Surrogate-model predictions

Within ML-estimated HSE06 hybrid DFT, Sn on Hf's site next to W on Hf's site in HfO2 (Pca21) is found to have an association energy for n-type limit, E$_{F}$ = E$_{c}$ (positive if bound) of -0.99 eV.
F on O's site next to Sc on Zn's site in InGaZnO4 (P2/m) (an ordered alloy) was studied in ML-estimated HSE06 hybrid DFT, where its association energy for neutral defects (positive if bound) equals -0.34 eV.
Within ML-predicted HSE06 hybrid DFT, As on Si's site next to Be on C's site in 3C-SiC (F-43m) is found to have an association energy for As$_{Si}^{•}$ + Be$_{C}$′′ -> (As$_{Si}$-Be$_{C}$)′ (positive if bound) of 1.94 eV.
Be on Al's site next to Si on O's site in α-Al2O3 (R-3c) was studied in ML-estimated HSE06 hybrid DFT, where its association energy for n-type limit, E$_{F}$ = E$_{c}$ (positive if bound) equals -0.31 eV.
Ba on Zr's site next to W on Zr's site in monoclinic ZrO2 (P21/c) was studied in ML-estimated HSE06 hybrid DFT, where its association energy for Ba$_{Zr}^{×}$ + W$_{Zr}^{••}$ -> (Ba$_{Zr}$-W$_{Zr}$)$^{••}$ (positive if bound) equals 0.26 eV.
Within estimated HSE06 hybrid DFT, a Si self-interstitial adjacent to N on a lattice site in diamond cubic silicon (Fd$\bar{3}$m) is found to have an association energy for N$_{Si}^{×}$ + Si$_{i}^{•}$ -> (N$_{Si}$-Si$_{i}$)$^{•}$ (positive if bound) of 3.59 eV.